Machine-learning estimates, not calculations

Task: estimate the surrogate HSE06 result for a complex of Sc in place of one Hf atom and Si substituting for O in monoclinic HfO2.
Answer: pair binding energy (Sc_Hf(-1) + Si_O(0) → Sc_Hf–Si_O(-1)) 0.39 eV

Task: estimate the ML-estimated HSE06 result for an interstitial Cl atom and the Ga-on-Si substitution on neighbouring sites in diamond cubic Si.
Answer: binding energy with pair and constituents neutral 1.84 eV

Q: What does ML-estimated HSE06 give for the Br_O-H_i complex in cubic Sc2O3?
A: The binding energy of the neutral pair is 3.59 eV.

Q: What does ML-estimated HSE06 give for the 1NN complex of Al at a site normally held by Si with the K-on-Si substitution in α-quartz SiO2?
A: The complex binding energy with E_F at mid-gap is -0.57 eV.

Q: What does ML-estimated HSE06 give for rhenium replacing an aluminum atom next to substitutional rhenium on the aluminum sublattice in alpha-Al2O3 [R-3c]?
A: The fixed-charge binding energy for Re_Al(+1) + Re_Al(+1) → Re_Al–Re_Al(+2) is 0.22 eV.

Task: estimate the surrogate HSE06 result for a complex of C substituting for Ga and Cl at an interstitial site at nearest-neighbour separation in wurtzite GaN.
Answer: fixed-charge binding energy (q = +2) 1.28 eV

Task: estimate the ML-predicted HSE06 result for a nearest-neighbor pair of K replacing a Si atom and a Ge_Si substitution in 4H-SiC.
Answer: binding energy for E_F pinned at the valence band's top -0.02 eV

Task: estimate the ML-estimated HSE06 result for the Ge_Zn-Li_i complex in wurtzite ZnO.
Answer: binding energy (Fermi level at the conduction band's bottom) 0.09 eV

Q: What does ML-estimated HSE06 give for Be on Zr's site next to Ti on Zr's site in monoclinic ZrO2?
A: The charge-conserving binding energy for Be_Zr(+2) + Ti_Zr(+1) → Be_Zr–Ti_Zr(+3) is 0.19 eV.

Q: What does surrogate HSE06 give for a nearest-neighbor pair of Te on the O site and La at a Zr site in Hf0.5Zr0.5O2 in hafnia's polar orthorhombic form, with Hf and Zr in alternate (001) planes?
A: The pair binding energy (La_Zr(+1) + Te_O(+6) → La_Zr–Te_O(+7)) is 1.59 eV.

Q: What does ML-predicted HSE06 give for the Nb_B-V_N pair in hexagonal BN?
A: The neutral complex dissociation energy is 4.31 eV.

Task: estimate the ML-HSE06 result for a nearest-neighbor pair of substitutional Na on the Mg sublattice and a Mn_Mg substitution in rock-salt MgO.
Answer: binding energy (attraction positive) for Mn_Mg(+1) + Na_Mg(-1) → Mn_Mg–Na_Mg(0) 0.57 eV